1. Ba₀.₅Pb₀.₅Hf₀.₂₅Sn₀.₇₅O₃/BaGe₀.₇₅Sn₀.₂₅O₃ interface, coherently strained to (001)-oriented PbZr₀.₅Sn₀.₅O₃: an ML model of a dielectric-dependent hybrid with spin–orbit coupling (remark: this method failed a lab check) valence band offset (Ba₀.₅Pb₀.₅Hf₀.₂₅Sn₀.₇₅O₃ relative to BaSn₀.₂₅Ge₀.₇₅O₃) 0.01 eV
2. PbHf0.25Ge0.75O3/SrSnO3 on SrTiO3(001): an ML model of a dielectric-dependent hybrid with spin–orbit coupling (remark: this method failed a lab check) valence band offset (PbHf₀.₂₅Ge₀.₇₅O₃ relative to SrSnO₃) 1.49 eV
3. β-Al1.25Ga0.75O3/β-Al1.25In0.25Ga0.5O3 on β-Al1.25In0.25Ga0.5O3(−201): an ML model of a dielectric-dependent hybrid with spin–orbit coupling (remark: this method failed a lab check) valence band offset (β-Al₁.₂₅Ga₀.₇₅O₃ relative to β-Al₁.₂₅In₀.₂₅Ga₀.₅O₃) -0.22 eV
4. β-Al0.5Ga1.5O3/β-Al1.25In0.5Ga0.25O3 on β-Al0.75Ga1.25O3(001): an ML model of a dielectric-dependent hybrid with spin–orbit coupling (remark: this method failed a lab check) valence band offset (β-Al₀.₅Ga₁.₅O₃ relative to β-Al₁.₂₅In₀.₅Ga₀.₂₅O₃) 0.02 eV
5. LaAl0.25Y0.75O3/BaSn0.75Ge0.25O3 on KTa0.5Sb0.5O3(001): an ML model of a dielectric-dependent hybrid with spin–orbit coupling (remark: this method failed a lab check) valence band offset (LaAl₀.₂₅Y₀.₇₅O₃ relative to BaSn₀.₇₅Ge₀.₂₅O₃) 0.51 eV
6. PbTiO₃/AgNbO₃ interface, coherently strained to (001)-oriented SrTiO₃: an ML model of a dielectric-dependent hybrid with spin–orbit coupling (remark: this method failed a lab check) valence band offset (PbTiO₃ relative to AgNbO₃) 0.27 eV
7. BaSn₀.₅Zr₀.₅O₃/BaZrO₃ interface, coherently strained to (001)-oriented Ca₀.₅Pb₀.₅HfO₃: an ML model of a dielectric-dependent hybrid with spin–orbit coupling (remark: this method failed a lab check) valence band offset (BaZr₀.₅Sn₀.₅O₃ relative to BaZrO₃) -0.12 eV
8. Sr₀.₅Ba₀.₅HfO₃/Ag₀.₅K₀.₅NbO₃ interface, coherently strained to (001)-oriented K₀.₅Ag₀.₅TaO₃: an ML model of a dielectric-dependent hybrid with spin–orbit coupling (remark: this method failed a lab check) valence band offset (Ba₀.₅Sr₀.₅HfO₃ relative to K₀.₅Ag₀.₅NbO₃) -0.68 eV
9. YScO₃/Pb₀.₅Sr₀.₅ZrO₃ interface, coherently strained to (001)-oriented PrScO₃: an ML model of a dielectric-dependent hybrid with spin–orbit coupling (remark: this method failed a lab check) valence band offset (YScO₃ relative to Sr₀.₅Pb₀.₅ZrO₃) -0.78 eV
10. Na₀.₅K₀.₅NbO₃/YScO₃ interface, coherently strained to (001)-oriented BaSnO₃: an ML model of a dielectric-dependent hybrid with spin–orbit coupling (remark: this method failed a lab check) valence band offset (K₀.₅Na₀.₅NbO₃ relative to YScO₃) 0.29 eV
11. SrZrO3/PbZr0.25Ti0.75O3 on LaLuO3(001): an ML model of a dielectric-dependent hybrid with spin–orbit coupling (remark: this method failed a lab check) valence band offset (SrZrO₃ relative to PbZr₀.₂₅Ti₀.₇₅O₃) -1.31 eV
12. β-Al₁.₂₅In₀.₅Ga₀.₂₅O₃/β-Ga₂O₃ interface, coherently strained to (−201)-oriented β-AlIn₀.₂₅Ga₀.₇₅O₃: an ML model of a dielectric-dependent hybrid with spin–orbit coupling (remark: this method failed a lab check) valence band offset (β-Al₁.₂₅In₀.₅Ga₀.₂₅O₃ relative to β-Ga₂O₃) 0.12 eV
13. β-Al₁.₂₅In₀.₂₅Ga₀.₅O₃/β-In₀.₅Al₁.₅O₃ interface, coherently strained to (001)-oriented β-Al₀.₇₅In₀.₂₅GaO₃: an ML model of a dielectric-dependent hybrid with spin–orbit coupling (remark: this method failed a lab check) valence band offset (β-Al₁.₂₅In₀.₂₅Ga₀.₅O₃ relative to β-Al₁.₅In₀.₅O₃) 0.04 eV
14. β-Sc₂O₃/β-Ga₁.₇₅Al₀.₂₅O₃ interface, coherently strained to (001)-oriented β-Al₁.₂₅In₀.₅Ga₀.₂₅O₃: an ML model of a dielectric-dependent hybrid with spin–orbit coupling (remark: this method failed a lab check) valence band offset (β-Sc₂O₃ relative to β-Al₀.₂₅Ga₁.₇₅O₃) 0.00 eV
15. β-Ga₁.₇₅In₀.₂₅O₃/β-AlGa₀.₅In₀.₅O₃ interface, coherently strained to (001)-oriented β-Al₁.₅In₀.₂₅Ga₀.₂₅O₃: an ML model of a dielectric-dependent hybrid with spin–orbit coupling (remark: this method failed a lab check) valence band offset (β-In₀.₂₅Ga₁.₇₅O₃ relative to β-AlIn₀.₅Ga₀.₅O₃) -0.05 eV
16. NaTaO₃/SrHfO₃ interface, coherently strained to (001)-oriented LaAlO₃: an ML model of a dielectric-dependent hybrid with spin–orbit coupling (remark: this method failed a lab check) valence band offset (NaTaO₃ relative to SrHfO₃) -0.11 eV
17. β-Al0.75In0.5Ga0.75O3/β-Al0.75Ga1.25O3 on β-Al0.75In0.5Ga0.75O3(−201): an ML model of a dielectric-dependent hybrid with spin–orbit coupling (remark: this method failed a lab check) valence band offset (β-Al₀.₇₅In₀.₅Ga₀.₇₅O₃ relative to β-Al₀.₇₅Ga₁.₂₅O₃) 0.27 eV
18. BaTiO3/BaZr0.5Ti0.5O3 on SrTiO3(001): an ML model of a dielectric-dependent hybrid with spin–orbit coupling (remark: this method failed a lab check) valence band offset (BaTiO₃ relative to BaZr₀.₅Ti₀.₅O₃) 0.50 eV
19. β-Al1.25Ga0.75O3/β-Al0.75Ga1.25O3 on β-Al0.75In0.5Ga0.75O3(001): an ML model of a dielectric-dependent hybrid with spin–orbit coupling (remark: this method failed a lab check) valence band offset (β-Al₁.₂₅Ga₀.₇₅O₃ relative to β-Al₀.₇₅Ga₁.₂₅O₃) -0.13 eV
20. PbGeO₃/AgNb₀.₇₅Ta₀.₂₅O₃ interface, coherently strained to (001)-oriented PbTiO₃: an ML model of a dielectric-dependent hybrid with spin–orbit coupling (remark: this method failed a lab check) valence band offset (PbGeO₃ relative to AgTa₀.₂₅Nb₀.₇₅O₃) 0.01 eV
21. NaSbO3/LaScO3 on SrTiO3(001): an ML model of a dielectric-dependent hybrid with spin–orbit coupling (remark: this method failed a lab check) valence band offset (NaSbO₃ relative to LaScO₃) -0.92 eV
22. KTaO₃/NaSbO₃ interface, coherently strained to (001)-oriented CaZrO₃: an ML model of a dielectric-dependent hybrid with spin–orbit coupling (remark: this method failed a lab check) valence band offset (KTaO₃ relative to NaSbO₃) 0.44 eV
23. KNb0.75Sb0.25O3/AgNbO3 on KNbO3(001): an ML model of a dielectric-dependent hybrid with spin–orbit coupling (remark: this method failed a lab check) valence band offset (KNb₀.₇₅Sb₀.₂₅O₃ relative to AgNbO₃) -0.91 eV
24. Ba₀.₅Pb₀.₅Hf₀.₇₅Sn₀.₂₅O₃/SrGe₀.₂₅Ti₀.₇₅O₃ interface, coherently strained to (001)-oriented Ba₀.₅Pb₀.₅TiO₃: an ML model of a dielectric-dependent hybrid with spin–orbit coupling (remark: this method failed a lab check) valence band offset (Ba₀.₅Pb₀.₅Hf₀.₇₅Sn₀.₂₅O₃ relative to SrTi₀.₇₅Ge₀.₂₅O₃) 0.19 eV